Estimates, from a fitted model

# ML-estimated volume per atom [Å³]; ML-estimated Debye temperature [kelvins]; ML-estimated melting point [K]; ML-estimated thermal conductivity [W m⁻¹ K⁻¹]; ML-estimated nanoindentation hardness [GPa]
Zn2As3HO9: 12.10 370 997 2.08 4.7
Rb1 Zn1: 42.7 110 495 16.0 0.51
EuGeH9C3Br2O: 13.22 220 536 1.53 1.6
In1 S3 Sc1: 22.6 270 1428 2.64 2.7
Co0.96Ni0.04: 11.12 460 1673 103 1.7
LiHo3Ge2O8Cl1.6F0.4: 14.33 380 1763 2.30 5.4
In2 S2 Sr1 (P21/c, no. 14): 26.8 220 1191 1.44 1.5
In1 O3 Yb1: 13.30 410 2345 8.7 10
Ba1 Co1 O5 Pr2: 14.96 340 2057 1.84 6.4
Cr3 Fe1: 11.91 560 1729 9.2 6.8
MgBe5: 10.10 1100 1556 117 4.6
BaAsSe: 30.9 200 1429 1.04 2.4
Co1 In1 La3 O7 (P63, no. 173): 14.52 360 2030 1.81 6.8
Ag2 Sb9: 27.7 170 627 11.5 1.5
H6SNO2F5 (P21/c): 9.83 260 281 0.80 0.66
Fe3 H12 N2 O16 Ta4: 9.44 410 967 1.69 4.4
B1 Dy1 Mg1 O4: 10.86 540 1881 4.31 8
F3 O2 Pt2: 12.19 260 983 4.38 6.0
ZrMn6Pb3S17: 20.8 260 1182 1.23 2.4
Al1 Co2 Ge4 Nd4: 20.8 310 1548 1.70 6.0
Hf2 Lu1 O4: 12.72 380 2541 5.9 14
Cs1.8K0.2LiAsO4 (Cmc21, no. 36): 18.44 240 1152 0.88 2.0
Na1 Nd1: 37.4 160 805 24.4 0.40
Al1 Au3 Ta4 (P63/mmc, no. 194): 17.00 240 1916 14.8 5.8